Estimated by a model fitted to DFT

With ML-estimated HSE06, we obtain for Te on the C sublattice with a single Si vacancy as its nearest neighbour in 4H-SiC a binding energy associated with Te_C(0) + v_Si(-1) → Te_C–v_Si(-1) of 5.99 eV.